# A fitted model's guesses for materials that may not exist

The (10-11) surface of LaIr3 (R-3m) was studied in ML-r2SCAN meta-GGA, where its work function equals 2.9 eV.